Surrogate-model predictions

When Be on Cu's site next to interstitial Ni in Cu2O (Pn-3m) is calculated with ML-predicted HSE06, the association energy for neutral defects (positive means attraction) is 0.49 eV.